Machine-learning estimates, not calculations

According to surrogate r2SCAN+rVV10, C2/c Cu6Sn5(100) on Pnma Ca2Si(011) (remark: this method failed a lab check: work of separation) has a work of separation (WoS) of 1.94 J m⁻².
According to surrogate r2SCAN+rVV10, Pnma TlAgTe(001) on R-3m Sb2Te3(0001) has a work of separation (WoS) of 0.25 J m⁻².